Estimated by a model fitted to DFT

With ML-HSE06, we obtain for P on the N sublattice immediately neighbouring the Mn_Ga substitutional defect in wurtzite GaN a binding energy of the +2 complex of 0.84 eV. With surrogate HSE06, we obtain for the La_Si-Cu_i pair in Si2N2O (space group Cmc21) an energy released by the reaction La_Si(+1) + Cu_i(+1) → La_Si–Cu_i(+2) of 0.63 eV. Calculations on the nearest-neighbour pair of Re substituting for Be and H at an interstitial site in wurtzite BeO with ML-predicted HSE06 yield a binding energy (positive if they attract) (between neutral defects) of 4.1 eV. With estimated HSE06, we obtain for one W atom in place of a host Ga atom and substitutional B on the Ga site on neighbouring sites in zinc-blende GaAs a pair binding energy at total charge +2 of -0.01 eV. Calculations on a complex of Nb on the Al site and a Zr atom occupying an Al site in wurtzite AlN (space group P63mc) with ML-predicted HSE06 yield a binding energy of the +2 complex of -0.23 eV. Calculations on the Co_i-Li_i pair in diamond cubic Si with ML-HSE06 yield a binding energy (Fermi level at the valence band's top) of -0.28 eV. Calculations on an iron atom occupying a germanium site paired with a Te_O substitution in α-quartz GeO2 with surrogate HSE06 yield a pair binding energy (Fe_Ge(0) + Te_O(+1) → Fe_Ge–Te_O(+1)) of 1.75 eV. Calculations on the Li_Ga-Ga_i complex in β-Ga2O3 with ML-estimated HSE06 yield a binding energy (positive if they attract) (Li_Ga(-1) + Ga_i(+3) → Li_Ga–Ga_i(+2)) of 3.26 eV. Calculations on Cu substituting for Si with the Si-on-O substitution as its nearest neighbour in α-quartz SiO2 with estimated HSE06 yield a fixed-charge binding energy for Cu_Si(-1) + Si_O(0) → Cu_Si–Si_O(-1) of 6.35 eV. With ML-HSE06, we obtain for O on Zn's site next to a vacancy of In in crystalline InGaZnO4, with Ga and Zn ordered in rows a binding energy for all-neutral constituents of 1.92 eV. With surrogate HSE06, we obtain for the As_W-Fe_W complex in bulk 2H-WS2 an energy gain upon As_W(-1) + Fe_W(0) → As_W–Fe_W(-1) of -0.03 eV. Calculations on a complex of one Mg atom in place of a host Si atom and the K interstitial at nearest-neighbour separation in 4H-SiC with ML-predicted HSE06 yield a binding energy with the Fermi level at the valence band's top of 0.32 eV. Calculations on the 1NN complex of Zr occupying one Al site with one Sn atom in place of a host Al atom in α-Al2O3 with ML-predicted HSE06 yield a complex binding energy with E_F at mid-gap of -0.39 eV. With ML-estimated HSE06, we obtain for an interstitial F atom paired with an interstitial Mn atom at nearest-neighbour distance in bixbyite Sc2O3 a binding energy (positive if they attract) (between neutral defects) of 3.21 eV. Calculations on the nearest-neighbour pair of one O atom in place of a host N atom and S at a site normally held by N in beta-Si3N4 (space group P63/m) with estimated HSE06 yield a binding energy of the pair in charge state -2 of 1.29 eV. With surrogate HSE06, we obtain for the Sn-on-In substitution with N substituting for P as its nearest neighbour in zinc-blende InP a binding energy (positive if they attract) (between neutral defects) of 0 eV. Calculations on a complex of an extra Ni atom between lattice sites and a single O vacancy at nearest-neighbour separation in cubic Y2O3 with ML-estimated HSE06 yield a binding energy (positive if they attract) (v_O(0) + Ni_i(0) → v_O–Ni_i(0)) of 0.73 eV. With surrogate HSE06, we obtain for a Ni atom at an interstitial site beside interstitial F in rock-salt MgO a binding energy of the pair in charge state +1 of 1.33 eV. Calculations on Ga on Si's site next to a vacancy of Si in ZrSiO4 (space group I41/amd) with surrogate HSE06 yield an association energy for Ga_Si(-1) + v_Si(-4) → Ga_Si–v_Si(-5) of -1.14 eV. Calculations on a nearest-neighbor pair of the P vacancy and substitutional Na on the Ga sublattice in zinc-blende GaP (space group F-43m) with estimated HSE06 yield a binding energy (positive if they attract) (between neutral defects) of 3.12 eV. With surrogate HSE06, we obtain for Be replacing a Ti atom paired with a Sb atom occupying a Sr site in tetragonal SrTiO3 a binding energy (positive if they attract) (Be_Ti(-2) + Sb_Sr(+3) → Be_Ti–Sb_Sr(+1)) of 0.58 eV. Calculations on an extra, interstitial Be atom beside substitutional La on the Zn sublattice in zinc-blende ZnS with estimated HSE06 yield a binding energy of the complex formed via La_Zn(+1) + Be_i(0) → La_Zn–Be_i(+1) of 0.33 eV. With ML-HSE06, we obtain for the Be_B-Ga_B pair in h-BN (space group P63/mmc) a complex binding energy, Be_B(0) + Ga_B(0) → Be_B–Ga_B(0) of 0.46 eV. Calculations on a single C atom replacing O next to the C-on-La substitution in hexagonal La2O3 (space group P-3m1) with surrogate HSE06 yield an energy released by the reaction C_La(+1) + C_O(+4) → C_La–C_O(+5) of 2.81 eV.